C6H9AsO6 (P2221), (201) surface; ML-r2SCAN; IP: 6.30 eV
MgBiBa3 (C2/m), (100) surface; ML-RPBE; RPBE-calculated oxygen adsorption energy ΔE_O*: -2.40 eV
Y$_{3}$Si$_{3}$SnSbO$_{14}$ (#1), temperature: 300; ML-r2SCAN; isotopically pure average lattice thermal conductivity at 300 K (r2SCAN, BTE): 1.68 W/(m K)
LiCa$_{4}$Fe$_{3}$N$_{4}$ (#49); ML-PBEsol; B$_{0}$: 89 GPa
Y$_{0.8}$Nb$_{0.2}$O$_{1.7}$ on top of 4H-SiC; ML-r2SCAN with hybrid band edges (remark: a learned potential made the glass; this method failed a lab check); CBO (Y$_{0.8}$Nb$_{0.2}$O$_{1.7}$ relative to 4H-SiC): -0.17 eV
(101) Rh$_{4}$Zn$_{3}$Sn surface (#83); ML-RPBE; RPBE-calculated hydrogen adsorption energy ΔE_H*: -0.37 eV
a-Ta$_{0.59}$Ti$_{0.38}$Si$_{0.03}$O$_{2.295}$; ML-r2SCAN+rVV10 (remark: a learned potential made the glass); gravimetric density: 6.28 g cm⁻³
barium hexafluorogermanate (BaGeF$_{6}$) (#166), S-on-F substitution; ML-HSE06 (remark: further charges may be stable); (+/0) level relative to the valence band maximum: 3.26 eV